Values estimated by a neural network for real and hypothetical materials (not first-principles results):

We ran ML-r2SCAN+rVV10 on Cu1 P3 S16 Sn12 in P1, no. 1 and found that its rigidity modulus is 14.9 GPa. We ran ML-r2SCAN+rVV10 on Se2 Te4 V3 in C2/m, no. 12 and found that its rigidity modulus is 20.9 GPa. We ran ML-r2SCAN meta-GGA on C3 Tl4 Zr4 in R3̄m, no. 166 and found that its rigidity modulus is 50 GPa. We ran ML-r2SCAN meta-GGA on Fe5 Rh5 Si6 in P2/m, no. 10 and found that its rigidity modulus is 81 GPa. We ran ML-r2SCAN+rVV10 on HfZn2Se6 in P-1 and found that its rigidity modulus is 17.4 GPa. We ran ML-r2SCAN meta-GGA on N3 Ta2 Ti1 in P6₃/mmc, no. 194 and found that its rigidity modulus is 208 GPa. When Hf1 La2 N3 in Immm, no. 71 is calculated with ML-r2SCAN meta-GGA, the rigidity modulus is 88 GPa. When CaMgTe2 in P3m1 is calculated with ML-r2SCAN+rVV10, the rigidity modulus is 10.9 GPa.